Machine-learning estimates, not calculations

formula, functional, remark, work of separation [J m-2]
BiAlO3(11-20) covered by SiGe(110), estimated r2SCAN+rVV10, -, 2.35
SnS(100) covered by PbTe(111), estimated r2SCAN+rVV10, -, 0.33
Fd-3m LaRh2(100) on F-43m AlP(110), estimated r2SCAN+rVV10, this method failed a lab check: work of separation, 2.2
KTbS2(10-14) covered by Sb2Se3(101), estimated r2SCAN+rVV10, -, 0.36
Ge2As2Te5(0001) covered by MnPt(101), estimated r2SCAN+rVV10, this method failed a lab check: work of separation, 1.26
DyCl3(001) covered by Ni2Ge(100), estimated r2SCAN+rVV10, this method failed a lab check: work of separation, 0.56
RbI(110) covered by Bi12GeO20(110), estimated r2SCAN+rVV10, -, 0.54
MgCl2(0001) covered by CaZn2As2(0001), estimated r2SCAN+rVV10, -, 0.2
TiRe(110) covered by ScB2(10-11), estimated r2SCAN+rVV10, -, 4.49
WP2(010) covered by SrPd5(10-10), estimated r2SCAN+rVV10, -, 2.94
Pnma Cr3C2(100) on Fm-3m Al(100), estimated r2SCAN+rVV10, -, 3.95
rhombohedral LaAlO3(11-20) covered by Sr2SnS4(100), estimated r2SCAN+rVV10, -, 0.75
cubic PbTiO3(100) covered by Au(100), estimated r2SCAN+rVV10, this method failed a lab check: work of separation, 0.88
Fm-3m Pt(100) on C2/m As2Te3(100), estimated r2SCAN+rVV10, this method failed a lab check: work of separation, 2.76
Fm-3m ScAs(100) on Fd-3m HfW2(111), estimated r2SCAN+rVV10, -, 3.05
KAuO2(010) covered by LaMg(110), estimated r2SCAN+rVV10, this method failed a lab check: work of separation, 1.59
Cu(001) on InTaO4(010), estimated r2SCAN+rVV10, this method failed a lab check: a work of adhesion's change between two substrates, 1.47
Si(110) covered by CrB(111), estimated r2SCAN+rVV10, this method failed a lab check: work of separation, 2.98
InSb(110) covered by FePt(001), estimated r2SCAN+rVV10, this method failed a lab check: work of separation, 2.6
HfS3(001) covered by Cu2SnTe3(010), estimated r2SCAN+rVV10, this method failed a lab check: work of separation, 0.23
Na(110) covered by Y5Ge3(10-10), estimated r2SCAN+rVV10, -, 0.95
hexagonal GaN(11-20) covered by CdP2(110), estimated r2SCAN+rVV10, -, 0.91
Lu2O3(100) covered by Ta3Al2C(100), estimated r2SCAN+rVV10, this method failed a lab check: work of separation, 2.24
Fe3Si(111) covered by A15 W(111), estimated r2SCAN+rVV10, -, 6.79